Estimated by a model fitted to DFT

Formula & Method & Remark & Work of interfacial separation [J/m^2] \\
\hline
CaWO$_{4}$(001) on SrMnO$_{3}$(100) & estimated r²SCAN+rVV10 & - & 1.7 \\
MnAs(10-11) on ZrTe(11-20) & estimated r²SCAN+rVV10 & - & 1.9 \\
Sb(0001) on CaAgAs(0001) & estimated r²SCAN+rVV10 & this method failed a lab check: work of separation & 0.5 \\
PdSb$_{2}$(111) on Sc$_{2}$C(0001) & estimated r²SCAN+rVV10 & - & 2.6 \\